Estimated by a model fitted to DFT

Task: estimate the ML-r2SCAN+rVV10 result for fcc Co(110) with a cubic ScAs(100) overlayer.
Answer: work of separation 2.3 J m⁻²

Task: estimate the ML-r2SCAN+rVV10 result for hexagonal TaB2(10-11) with a cubic ZrMo2(110) overlayer.
Answer: work of separation 4.2 J m⁻²

Task: estimate the ML-r2SCAN+rVV10 result for hexagonal Nb3Se4(10-10) with a bcc W(110) overlayer.
Answer: work of separation 2.1 J m⁻²

Task: estimate the ML-r2SCAN+rVV10 result for orthorhombic Fe3C(010) with a hexagonal Ti2GaC(0001) overlayer.
Answer: work of separation 4.6 J m⁻²